Surrogate-model predictions

compound & space group & system & theory & result \\
\hline
α-quartz SiO2 & P3221 & N on O's site next to interstitial Cr & estimated hybrid DFT (HSE06) & pairing energy (positive = bound) for (N$_{\mathrm{O}}$-Cr$_{\mathrm{i}}$)$^{-1}$ from N$_{\mathrm{O}}^{-1}$ + Cr$_{\mathrm{i}}^{0}$ 0.6 eV \\
cubic BN & - & Ga–Be defect pair (Ga$_{\mathrm{B}}$–Be$_{\mathrm{B}}$) & surrogate hybrid DFT (HSE06) & pairing energy (positive = bound) for Fermi level at the valence band maximum 0.26 eV \\
α-GaN & - & H–W defect pair (H$_{\mathrm{i}}$–W$_{\mathrm{Ga}}$) & surrogate hybrid DFT (HSE06) & pairing energy (positive = bound) for (W$_{\mathrm{Ga}}$-H$_{\mathrm{i}}$)$^{+2}$ from W$_{\mathrm{Ga}}^{+1}$ + H$_{\mathrm{i}}^{+1}$ 0.31 eV \\
hexagonal La2O3 & P-3m1 & C on O's site next to N on O's site & surrogate hybrid DFT (HSE06) & pairing energy (positive = bound) for neutral pair from neutral constituents 2.16 eV \\
α-Al$_{2}$O$_{3}$ & - & Na–N defect pair (Na$_{\mathrm{Al}}$–N$_{\mathrm{O}}$) & estimated hybrid DFT (HSE06) & pairing energy (positive = bound) for (N$_{\mathrm{O}}$-Na$_{\mathrm{Al}}$)$^{+3}$ from N$_{\mathrm{O}}^{+3}$ + Na$_{\mathrm{Al}}^{0}$ 3.72 eV \\
MgO & Fm-3m & vacancy of O next to a vacancy of O & ML-predicted hybrid DFT (HSE06) & pairing energy (positive = bound) for (V$_{\mathrm{O}}$-V$_{\mathrm{O}}$)$^{+3}$ from V$_{\mathrm{O}}^{+1}$ + V$_{\mathrm{O}}^{+2}$ -0.71 eV \\
2H-AlN & - & Y–As defect pair (Y$_{\mathrm{Al}}$–As$_{\mathrm{N}}$) & estimated hybrid DFT (HSE06) & pairing energy (positive = bound) for neutral pair from neutral constituents -0.19 eV \\
baddeleyite-type HfO$_{2}$ & - & defect pair of interstitial vanadium and an Y-on-Hf substitution & surrogate hybrid DFT (HSE06) & pairing energy (positive = bound) for (Y$_{\mathrm{Hf}}$-vanadium$_{\mathrm{i}}$)$^{+1}$ from Y$_{\mathrm{Hf}}^{-1}$ + vanadium$_{\mathrm{i}}^{+2}$ 0.7 eV \\
4H-SiC & - & Co–C defect pair (Co$_{\mathrm{i}}$–C$_{\mathrm{Si}}$) & surrogate hybrid DFT (HSE06) & pairing energy (positive = bound) for Fermi level in the middle of the gap 0.91 eV \\
diamond-cubic Ge & Fd-3m & N on Ge's site next to interstitial F & surrogate hybrid DFT (HSE06) & pairing energy (positive = bound) for (N$_{\mathrm{Ge}}$-F$_{\mathrm{i}}$)$^{-2}$ from N$_{\mathrm{Ge}}^{-1}$ + F$_{\mathrm{i}}^{-1}$ 0.31 eV \\
diamond cubic Si & Fd-3m & Pd on Si's site next to interstitial N & ML-predicted hybrid DFT (HSE06) & pairing energy (positive = bound) for Fermi level in the middle of the gap 1.4 eV \\
ZB GaAs & - & Na–S defect pair (Na$_{\mathrm{i}}$–S$_{\mathrm{As}}$) & surrogate hybrid DFT (HSE06) & pairing energy (positive = bound) for Fermi level at the valence band maximum -0.42 eV \\
cubic In$_{2}$O$_{3}$ & - & vacancy–Ta defect pair (V$_{\mathrm{O}}$–Ta$_{\mathrm{In}}$) & ML-estimated hybrid DFT (HSE06) & pairing energy (positive = bound) for neutral pair from neutral constituents -0.44 eV \\
wurtzite ZnO & P6$_{3}$mc & vacancy–Ag defect pair (V$_{\mathrm{Zn}}$–Ag$_{\mathrm{Zn}}$) & ML-estimated hybrid DFT (HSE06) & pairing energy (positive = bound) for (Ag$_{\mathrm{Zn}}$-V$_{\mathrm{Zn}}$)$^{-3}$ from Ag$_{\mathrm{Zn}}^{-1}$ + V$_{\mathrm{Zn}}^{-2}$ -0.77 eV \\
ordered Hf$_{0.5}$Zr$_{0.5}$O$_{2}$ & Pc & K–F defect pair (K$_{\mathrm{i}}$–F$_{\mathrm{O}}$), alloy in an ordered configuration & ML-hybrid DFT (HSE06) & pairing energy (positive = bound) for (F$_{\mathrm{O}}$-K$_{\mathrm{i}}$)$^{+2}$ from F$_{\mathrm{O}}^{+1}$ + K$_{\mathrm{i}}^{+1}$ -0.09 eV \\
2H-WS$_{2}$ & P6$_{3}$/mmc & Zn–Y defect pair (Zn$_{\mathrm{W}}$–Y$_{\mathrm{W}}$) & surrogate hybrid DFT (HSE06) & pairing energy (positive = bound) for (Y$_{\mathrm{W}}$-Zn$_{\mathrm{W}}$)$^{-1}$ from Y$_{\mathrm{W}}^{-1}$ + Zn$_{\mathrm{W}}^{0}$ 0.89 eV \\